These calculated values have been blurred a little, so none is exact.

In the case of tin replacing silicon at site 1 (surrounded by 1 Ge and 3 Si) in atomic layer 3 of sample 13 of an amorphous Ti$_{0.50}$(Si,Ge)0.50 contact on Si$_{0.5}$Ge$_{0.5}$, the Φ$_{Bn}$ shift from approximate r2SCAN (Ansatz, on VASP's structure, spin orbit: False) is 0.07 eV.
With exchange and correlation described by approximate r2SCAN (VASP, unrelaxed), the Φ$_{Bn}$ shift for Ga for Ge in plane 3 (site 3, with 2 Ge and 2 Si as neighbours) at a contact of amorphous Ti0.50(Si,Ge)0.50 on Si0.5Ge0.5, sample 10 is 0.51 eV.
Next is S in a void of the film (site 1, with 1 Ti, 3 Ge and 2 Si as neighbours) at a contact of amorphous Ti0.50(Si,Ge)0.50 on Si0.5Ge0.5, sample 3, where approximate r2SCAN (Ansatz, on VASP's structure, k points: 4) puts the Φ$_{Bn}$ shift at about 0.13 eV.
For B in a void of the film (site 2, with 3 Hf and 5 Si as neighbours) at a contact of amorphous Hf0.50Si0.50 on Si, sample 3, the Φ$_{Bn}$ shift at the approximate HSE06 (VASP, unrelaxed, k points: 4, spin orbit: False) level of theory is 0.0 eV.
If you need the Φ$_{Bn}$ shift for the Se_Si impurity at film site 1 in wide sample 9 of the Si/a-Ti$_{0.50}$Si$_{0.50}$ interface (local coordination 2 Ti + 2 Si), approximate HSE06 (VASP, unrelaxed) gives -0.2 eV.
Property: Φ$_{Bn}$ shift; system: C_Si at the a-Ti$_{0.50}$Si$_{0.50}$/Si contact (sample 14, plane 2, site 4, neighbours: 3 Ti, 3 Si); approximate HSE06 + spin-orbit coupling value: about 0.39 eV.
Question: For As for Si in plane 5 (site 1, with 4 Si as neighbours) at a contact of amorphous Ti0.50Si0.50 on Si, sample 3, what is the Φ$_{Bn}$ shift in approximate r2SCAN (VASP, relaxed, k points: 4)? Answer: about -0.50 eV.
The value we adopt for the approximate r2SCAN (VASP, relaxed) Φ$_{Bn}$ shift of the Sn dopant occupying Si site 7 in the film of an a-Ti$_{0.33}$(Si,Ge)0.67-on-Si$_{0.5}$Ge$_{0.5}$ contact (coordination 4 Ti + 2 Ge + 2 Si, sample 4) is about -0.11 eV.
System: substitutional Sb on Si site 1 of plane 4, with 4 Si nearest neighbors, in sample 2 of an amorphous Zr$_{0.50}$Si$_{0.50}$ contact to Si; functional: approximate r2SCAN (VASP, relaxed); Φ$_{Bn}$ shift: -0.30 eV.
Density functional theory with approximate r2SCAN (VASP, relaxed, k points: 3) puts the Φ$_{Bn}$ shift for S at void site 1 (neighbors: 1 Ti, 3 Ge, 3 Si) in the film of an a-Ti$_{0.50}$(Si,Ge)0.50/Si$_{0.5}$Ge$_{0.5}$ contact (wide sample 3) at 0.01 eV.
Entry for gallium replacing silicon at site 1 (surrounded by 1 Ge and 3 Si) in atomic layer 2 of sample 4 of an amorphous Ti$_{0.33}$(Si,Ge)0.67 contact on Si$_{0.5}$Ge$_{0.5}$: approximate r2SCAN (VASP, relaxed) Φ$_{Bn}$ shift = 0.4 eV.
The approximate r2SCAN (VASP, relaxed) Φ$_{Bn}$ shift for interstitial In in the amorphous film of an a-Ti$_{0.50}$Ge$_{0.50}$/Ge contact (site 1, coordinated by 7 Ge, sample 4) is -0.3 eV.
